Surrogate-model predictions

Compound & Space group & Case & Theory & Formation energy [eV] \\
\hline
YZnZr & P63/mmc & neutral Y vacancy, Y-rich & ML-r2SCAN meta-GGA & 2.2 \\
MnY3La2 & P6_3/mmc, hexagonal & V_La⁰, under lanthanum-rich conditions & ML-r2SCAN meta-GGA & 1.6 \\
Tm3Sb2Zn2Ge4 & Immm & neutral Zn vacancy, Zn-rich & ML-r2SCAN meta-GGA & 0.3 \\
Sc-Ni-Pd-In compound ScNiPdIn & F-43m & neutral Sc monovacancy (VSc), Sc-rich & ML-r2SCAN meta-GGA & 2.5 \\
Cd$_3$Se$_2$S & Imm2 & neutral S monovacancy (VS), S-rich & ML-r2SCAN+rVV10 & 3.0 \\
strontium yttrium gallium telluride Sr$_2$YGaTe$_5$ & Cmc2$_1$ & neutral Ga monovacancy (VGa), Ga-rich & ML-r2SCAN+rVV10 & 2.7 \\
thallium silver fluoride Tl$_4$AgF$_{12}$ & I4/mmm & neutral F monovacancy (VF), F-rich & ML-r2SCAN meta-GGA & 2.0 \\
Pm$_3$Cs$_2$ON$_3$ & P321 & neutral N monovacancy (VN), N-rich & ML-r2SCAN meta-GGA & 2.8 \\